Estimates, from a fitted model

# ML-estimated second-order elastic constant C12 [gigapascals]; ML-estimated atomic volume [Å³]; ML-estimated room-temperature thermal conductivity [W/(m K)]; ML-estimated T_m [K]; ML-estimated bulk modulus [GPa]
Y0.39La0.61 24 35.4 9.8 1252 32.1
Mo3Sb2.64Te4.36 42 24.4 3.06 1376 64
Co3.94Ge0.06 160 11.10 119 1693 189
Bi3Er 46 29.2 16.1 1025 55
NiOV 120 10.09 6.9 1827 188
CGa2Ni2Y 110 14.00 19.0 1481 140
Al0.8Co6.17Ni0.15W0.88 170 11.52 18.7 1552 214
Mo3Sb3.7Te3.3 60 23.3 3.52 1440 93
Rb6Ag3Bi2I3Br12 16 36.3 0.291 774 20.4
CsI3Zn 7.4 42.7 0.410 704 11.0
Co7Dy2NiSi8 100 13.46 21.7 1753 174
AgBaF4Na 39 16.06 1.03 954 49.5